Crystal  Symmetry  Case  Theory  Result
monolayer ZrSe3 on PdTe2  -  -  ML-r2SCAN+rVV10  rigid work of separation 0.3 J m⁻²
CuScSe$_2$  Pnma, orthorhombic  at 300 K  ML-r2SCAN  lattice thermal conductivity without isotope scattering 1.7 W m-1 K-1